Estimated by a model fitted to DFT

With estimated r²SCAN+rVV10, we obtain for ThRh3(100) (Pm-3m) with a tantalum nitride (11-20) (P-6m2) overlayer a work per unit area to separate the interface into two free surfaces of 4.3 J/m2.
With estimated r²SCAN+rVV10, we obtain for nickel carbide (10-14) (R-3c) with a Ni2In3(01-11) (P-3m1) overlayer a work per unit area to separate the interface into two free surfaces of 3.4 J/m2.